ML-r2SCAN+rVV10 with HSE06 band edges gives CoAl(110) on NaF(001) (rock salt structure) an n-type SBH of 3.76 eV.
ML-r2SCAN with HSE06's shift gives amorphous Y45Ge36Lu19 oxide (remark: a learned potential made the glass; this method failed a lab check) a predicted band gap energy by the Tauc method of 4.93 eV.
ML-r2SCAN meta-GGA gives Ca₂CoC₄(011) surface (Ibam, no. 72) a specific surface energy of 1.11 J/m^2.
ML-r2SCAN meta-GGA predicts that BaGd₂Cr₂O₇ (I4/mmm, no. 139) has a bulk modulus B of 175 GPa.
ML-r2SCAN+rVV10 predicts that AuIrS₄ (P2/m, no. 10) has an effective hole mass of 0.67 m_0.
ML-r2SCAN+rVV10 gives Rb₅AlSe₄ (Cmc2₁, no. 36) a bulk modulus B of 17.6 GPa.
ML-r2SCAN meta-GGA gives Ba₃Mg₄Zn₂Ge₃Ru₃ (Fmm2, no. 42) a shear modulus of 26.4 GPa.
ML-r2SCAN meta-GGA gives glassy Ge₀.₅₂Ta₀.₂₉La₀.₁₉O₁.₂₄₈N₀.₅₃₅ (remark: a learned potential made the glass) a predicted bandgap with tail states of 2.82 eV.
ML-DD-RSH-CAM gives substitutional nitrogen on the oxygen site in SrMgGe₂O₆ (C2/c, no. 15) (remark: further charges may be stable) a (0/+1) level relative to the valence band maximum of 2.94 eV.
ML-HSE06+SOC gives the GaAsSb (Sb content 43.75%)–ZnSeTe (Te content 6.25%) heterointerface on In₀.₁₈₇₅Ga₀.₈₁₂₅As(110) (remark: this method failed a lab check) a valence band offset E_v(GaAs₀.₅₆₂₅Sb₀.₄₃₇₅) − E_v(ZnSe₀.₉₃₇₅Te₀.₀₆₂₅) of 1.34 eV.
ML-r2SCAN meta-GGA gives a dilute solid solution of molybdenum in indium (I4/mmm, no. 139) a heat of solution with respect to the pure elemental solute of 2.15 eV.
ML-r2SCAN meta-GGA predicts that SrCaMgP₂ (Cmc2₁, no. 36) has a static dielectric constant of 14.8.
ML-r2SCAN+U predicts that ZrNiO3 (R3c) (remark: without LO-TO splitting) has a highest Γ-point phonon frequency of 715 1/cm.
ML-r2SCAN meta-GGA predicts that CsNbO2F2 (I4/mcm) has an E_f of -3.10 eV atom⁻¹.
ML-r2SCAN+U gives RbV₅Co₂AsO₁₅ (F4̄3m, no. 216) (remark: without LO-TO splitting) a highest Γ-point phonon frequency of 982 1/cm.
ML-r2SCAN+rVV10 with HSE06 band edges gives a Fm3̄m RbI(110)/Pa3̄ MgSe₂(100) stack, fit 2 a valence band offset E_v(RbI) − E_v(MgSe₂) of -1.03 eV.